Surrogate-model predictions

Task: estimate the estimated r2SCAN+rVV10 result for the hexagonal Pd2Si(10-10)/monoclinic TaSe3(001) interface.
Answer: work of separation 1.15 J/m²

Q: What does estimated r2SCAN+rVV10 give for the hexagonal CrSb(10-10)/monoclinic As2S3(010) interface (remark: this method failed a lab check: work of separation)?
A: The work of separation is 0.91 J/m².

Q: What does estimated r2SCAN+rVV10 give for the hexagonal Cd(10-10)/rhombohedral SrSn2As2(0001) interface?
A: The work of separation is 0.57 J/m².

Task: estimate the estimated r2SCAN+rVV10 result for Pm-3m TbHg(100) on P4/nmm LaCuOS(001) (remark: this method failed a lab check: work of separation).
Answer: work of separation 2.63 J/m²

Q: What does estimated r2SCAN+rVV10 give for the fcc Al(110)/Ruddlesden-Popper Ba2ZrS4(001) interface (remark: this method failed a lab check: work of separation)?
A: The work of separation is 0.79 J/m².

Task: estimate the estimated r2SCAN+rVV10 result for Pm-3n Nb3Te(111) on P63/mmc BN(0001) (remark: this method failed a lab check: work of separation).
Answer: work of separation 0.66 J/m²

Q: What does estimated r2SCAN+rVV10 give for the β′-NbRu(110)/orthorhombic Cr3C2(001) interface?
A: The work of separation is 5.32 J/m².

Task: estimate the estimated r2SCAN+rVV10 result for the B2 YAg(111)/hexagonal Tc(0001) interface.
Answer: work of separation 3.14 J/m²

Q: What does estimated r2SCAN+rVV10 give for Pm-3m NdCd(100) on P63/mmc Tb(0001)?
A: The work of separation is 2.45 J/m².

Q: What does estimated r2SCAN+rVV10 give for Al(111) on TaN(10−10) (tungsten carbide structure) (remark: this method has passed no lab check, and failed one on pairs that react)?
A: The work of separation is 1.79 J/m².

Q: What does estimated r2SCAN+rVV10 give for P63/mmc Nb4AlC3(0001) on P4/mmm MnPd(101)?
A: The work of separation is 3.77 J/m².

Q: What does estimated r2SCAN+rVV10 give for the β-Mo2N(001)/β-BeO2H2(011) interface (remark: this method failed a lab check: work of separation)?
A: The work of separation is 0.95 J/m².

Q: What does estimated r2SCAN+rVV10 give for the bcc W(100)/defect chalcopyrite ZnIn2Te4(100) interface (remark: this method failed a lab check: work of separation)?
A: The work of separation is 2.06 J/m².

Q: What does estimated r2SCAN+rVV10 give for Pnma NdScO3(100) on F-43m BP(110)?
A: The work of separation is 1.65 J/m².

Q: What does estimated r2SCAN+rVV10 give for I4/m Nb21S8(100) on Cmcm BaPdS2(010) (remark: this method failed a lab check: work of separation)?
A: The work of separation is 1.92 J/m².

Task: estimate the estimated r2SCAN+rVV10 result for the cubic Ir(111)/α-Pt2Si(112) interface.
Answer: work of separation 3.77 J/m²